Predictions of a model fitted to DFT (not simulated directly)

We ran ML-r2SCAN on an amorphous SiO$_2$–HfO$_2$ dielectric stack whose Ba–La–O interlayer contains 10.9×10¹⁴ cations per square centimetre (50% Ba and 50% La) (remark: a learned potential made the glass; this method failed a lab check; the HfO2 is largely crystalline) and found that its threshold voltage shift ΔV$_{th}$ is -1.063 V. When amorphous SiO2/HfO2 with an oxide layer of 50% Sr and 50% Tm is calculated with ML-r2SCAN (remark: a learned potential made the glass; this method failed a lab check; the HfO2 is largely crystalline), the threshold voltage shift ΔV$_{th}$ is -0.756 V. When amorphous SiO2/HfO2 with an oxide layer of 75% V and 25% Tc is calculated with ML-r2SCAN (remark: a learned potential made the glass; this method failed a lab check; the HfO2 is largely crystalline), the threshold voltage shift ΔV$_{th}$ is -0.234 V. When an amorphous SiO$_2$–HfO$_2$ dielectric stack incorporating a layer of Po–Sr–O with cation fractions of 75% Po and 25% Sr is calculated with ML-r2SCAN (remark: a learned potential made the glass; this method failed a lab check; the HfO2 is largely crystalline), the threshold voltage shift ΔV$_{th}$ is -0.943 V. We ran ML-r2SCAN on an amorphous SiO$_2$–HfO$_2$ dielectric stack incorporating a layer of Ti–C–O with cation fractions of 75% Ti and 25% C (remark: a learned potential made the glass; this method failed a lab check; the HfO2 is largely crystalline) and found that its threshold voltage shift ΔV$_{th}$ is -0.165 V. We ran ML-r2SCAN on an amorphous SiO$_2$–HfO$_2$ dielectric stack whose B–Ca–O interlayer contains 3.6×10¹⁴ cations per square centimetre (50% B and 50% Ca) (remark: a learned potential made the glass; this method failed a lab check; the HfO2 is largely crystalline) and found that its threshold voltage shift ΔV$_{th}$ is -0.605 V. We ran ML-r2SCAN on amorphous SiO2/HfO2 with an oxide layer of 75% Al and 25% Nd (remark: a learned potential made the glass; this method failed a lab check; the HfO2 is largely crystalline) and found that its threshold voltage shift ΔV$_{th}$ is -0.125 V. When an amorphous SiO$_2$–HfO$_2$ dielectric stack incorporating a layer of Th–Mg–O with cation fractions of 75% Th and 25% Mg is calculated with ML-r2SCAN (remark: a learned potential made the glass; this method failed a lab check; the HfO2 is largely crystalline), the threshold voltage shift ΔV$_{th}$ is -0.387 V. When an amorphous SiO$_2$–HfO$_2$ dielectric stack incorporating a layer of Li–Bi–O with cation fractions of 75% Li and 25% Bi is calculated with ML-r2SCAN (remark: a learned potential made the glass; this method failed a lab check; the HfO2 is largely crystalline), the threshold voltage shift ΔV$_{th}$ is -1.014 V. We ran ML-r2SCAN on an amorphous SiO$_2$–HfO$_2$ dielectric stack incorporating a layer of Po–Be–O with cation fractions of 75% Po and 25% Be (remark: a learned potential made the glass; this method failed a lab check; the HfO2 is largely crystalline) and found that its threshold voltage shift ΔV$_{th}$ is -0.777 V. When an amorphous SiO$_2$–HfO$_2$ dielectric stack incorporating a layer of Ge–Zr–O with cation fractions of 50% Ge and 50% Zr is calculated with ML-r2SCAN (remark: a learned potential made the glass; this method failed a lab check; the HfO2 is largely crystalline), the threshold voltage shift ΔV$_{th}$ is -0.083 V. When amorphous SiO2/HfO2 with an oxide layer of 75% Ti and 25% Gd is calculated with ML-r2SCAN (remark: a learned potential made the glass; this method failed a lab check; the HfO2 is largely crystalline), the threshold voltage shift ΔV$_{th}$ is -0.142 V. When an amorphous SiO$_2$–HfO$_2$ dielectric stack whose Ba–Zr–O interlayer contains 10.9×10¹⁴ cations per square centimetre (50% Ba and 50% Zr) is calculated with ML-r2SCAN (remark: a learned potential made the glass; this method failed a lab check; the HfO2 is largely crystalline), the threshold voltage shift ΔV$_{th}$ is -0.860 V. We ran ML-r2SCAN on an amorphous SiO$_2$–HfO$_2$ dielectric stack incorporating a layer of Ba–Sr–O with cation fractions of 50% Ba and 50% Sr (remark: a learned potential made the glass; this method failed a lab check; the HfO2 is largely crystalline) and found that its threshold voltage shift ΔV$_{th}$ is -1.289 V. We ran ML-r2SCAN on an amorphous SiO$_2$–HfO$_2$ dielectric stack incorporating a layer of Na–Sr–O with cation fractions of 75% Na and 25% Sr (remark: a learned potential made the glass; this method failed a lab check; the HfO2 is largely crystalline) and found that its threshold voltage shift ΔV$_{th}$ is -1.528 V. We ran ML-r2SCAN on an amorphous SiO$_2$–HfO$_2$ dielectric stack incorporating a layer of Li–Mg–O with cation fractions of 75% Li and 25% Mg (remark: a learned potential made the glass; this method failed a lab check; the HfO2 is largely crystalline) and found that its threshold voltage shift ΔV$_{th}$ is -0.750 V. When an amorphous SiO$_2$–HfO$_2$ dielectric stack incorporating a layer of Dy–Li–O with cation fractions of 75% Dy and 25% Li is calculated with ML-r2SCAN (remark: a learned potential made the glass; this method failed a lab check; the HfO2 is largely crystalline), the threshold voltage shift ΔV$_{th}$ is -0.568 V. When amorphous SiO2/HfO2 with an oxide layer of 75% Tb and 25% Zr is calculated with ML-r2SCAN (remark: a learned potential made the glass; this method failed a lab check; the HfO2 is largely crystalline), the threshold voltage shift ΔV$_{th}$ is -0.332 V. When amorphous SiO2/HfO2 with an oxide layer of 75% Sn and 25% Tc is calculated with ML-r2SCAN (remark: a learned potential made the glass; this method failed a lab check; the HfO2 is largely crystalline), the threshold voltage shift ΔV$_{th}$ is -0.068 V. We ran ML-r2SCAN on an amorphous SiO$_2$–HfO$_2$ dielectric stack incorporating a layer of P–Ga–O with cation fractions of 75% P and 25% Ga (remark: a learned potential made the glass; this method failed a lab check; the HfO2 is largely crystalline) and found that its threshold voltage shift ΔV$_{th}$ is -0.298 V. We ran ML-r2SCAN on an amorphous SiO$_2$–HfO$_2$ dielectric stack incorporating a layer of P–Be–O with cation fractions of 75% P and 25% Be (remark: a learned potential made the glass; this method failed a lab check; the HfO2 is largely crystalline) and found that its threshold voltage shift ΔV$_{th}$ is -0.312 V. We ran ML-r2SCAN on an amorphous SiO$_2$–HfO$_2$ dielectric stack incorporating a layer of Sc–Bi–O with cation fractions of 75% Sc and 25% Bi (remark: a learned potential made the glass; this method failed a lab check; the HfO2 is largely crystalline) and found that its threshold voltage shift ΔV$_{th}$ is -0.307 V. When an amorphous SiO$_2$–HfO$_2$ dielectric stack incorporating a layer of Po–In–O with cation fractions of 50% Po and 50% In is calculated with ML-r2SCAN (remark: a learned potential made the glass; this method failed a lab check; the HfO2 is largely crystalline), the threshold voltage shift ΔV$_{th}$ is -0.586 V. We ran ML-r2SCAN on amorphous SiO2/HfO2 with an oxide layer of 75% Li and 25% Ge (remark: a learned potential made the glass; this method failed a lab check; the HfO2 is largely crystalline) and found that its threshold voltage shift ΔV$_{th}$ is -0.713 V. We ran ML-r2SCAN on amorphous SiO2/HfO2 with an oxide layer of 75% Ce and 25% Ac (remark: a learned potential made the glass; this method failed a lab check; the HfO2 is largely crystalline) and found that its threshold voltage shift ΔV$_{th}$ is -0.512 V. We ran ML-r2SCAN on amorphous SiO2/HfO2 with an oxide layer of 75% Dy and 25% Eu (remark: a learned potential made the glass; this method failed a lab check; the HfO2 is largely crystalline) and found that its threshold voltage shift ΔV$_{th}$ is -0.406 V. When amorphous SiO2/HfO2 with an oxide layer of 50% Ba and 50% Tc is calculated with ML-r2SCAN (remark: a learned potential made the glass; this method failed a lab check; the HfO2 is largely crystalline), the threshold voltage shift ΔV$_{th}$ is -0.876 V. When the amorphous SiO$_2$/HfO$_2$ interface with 10.9×10¹⁴ tin atoms per cm² added as an oxide layer is calculated with ML-r2SCAN (remark: a learned potential made the glass; this method failed a lab check; the HfO2 is largely crystalline), the threshold voltage shift ΔV$_{th}$ is -0.016 V. When an amorphous SiO$_2$–HfO$_2$ dielectric stack incorporating a layer of La–Ba–O with cation fractions of 75% La and 25% Ba is calculated with ML-r2SCAN (remark: a learned potential made the glass; this method failed a lab check; the HfO2 is largely crystalline), the threshold voltage shift ΔV$_{th}$ is -0.889 V. When an amorphous SiO$_2$–HfO$_2$ dielectric stack incorporating a layer of Ga–Ge–O with cation fractions of 75% Ga and 25% Ge is calculated with ML-r2SCAN (remark: a learned potential made the glass; this method failed a lab check; the HfO2 is largely crystalline), the threshold voltage shift ΔV$_{th}$ is 0.111 V.